# Neural-network predictions for materials that may not exist (not simulated directly)

Within ML-r2SCAN with hybrid band edges, amorphous Sc1O1.71Ba0.19 on Ge7Sn (remark: a learned potential made the glass; this method failed a lab check) is found to have a CBO (barrier for electrons) of 3.12 eV.
a-Hf0.6Ge0.4O2 in contact with GaN was studied in ML-r2SCAN with hybrid band edges (remark: a learned potential made the glass; this method failed a lab check), where its CBO (barrier for electrons) equals 1.71 eV.
a-Hf0.9La0.1O2.05 in contact with MoS2 monolayer was studied in ML-r2SCAN with hybrid band edges (remark: a learned potential made the glass; this method failed a lab check), where its CBO (barrier for electrons) equals 2.56 eV.
a-Ga0.9Zn0.1O1.45 in contact with WS2 monolayer was studied in ML-r2SCAN with hybrid band edges (remark: a learned potential made the glass; this method failed a lab check), where its CBO (barrier for electrons) equals -0.24 eV.